Estimates, from a fitted model

Table. ML-estimated bulk modulus B [gigapascals].
Ca₁.₀₁Sn₁.₀₁Fe₀.₀₁Si₀.₉₇₀₂Ge₀.₀₀₉₈O₅: 120
RhSiSn₄: 90
Cs4Al3TeF17: 26
CeNi4Sb12: 90
Cu₂NbO₄: 90
As₃Ca₂O₉: 110
Pnma SrFe1.96Cu0.04Te3: 31
Sr₂Mg₀.₂Ca₀.₈Cu₂Bi₂O₈: 69
MoPd₃: 210
Ba₀.₉₂Ni₄Sb₂.₈Sn₉.₂: 80
CdNiPd₈TaTi₃: 180
Mg₂Si₀.₈Sn₀.₂: 52
BaLaNi2As3: 70
ordered Zr₀.₅Hf₀.₅Se₂: 35
BMoSi: 240
LiH2: 18
ZrSnW2: 190
KI₃ (potassium triiodide): 7.3
HISn: 14
BH₆Li₃: 20
MoO₁₅Re₃Ti₃: 190
O₂Rb₂Sr: 40
RbV₀.₀₄I₀.₉₆: 12
Fe₁.₉₈In₀.₀₂O₃: 210
Be₃Al₁.₉₅Cr₀.₀₅Si₆O₁₈: 170
P6/mmm Al0.89B1.25C0.75: 180
R-3m Ba0.93Sr0.07MnO3: 110
ClSTi: 25
Ca₀.₆Cu₀.₄: 30
Cs₅Te₃ (I4̄, #82): 12
Fe₀.₆₃Ru₀.₃₂Co₀.₀₄₆V₀.₀₀₄: 200
AuI₃ (gold triiodide): 13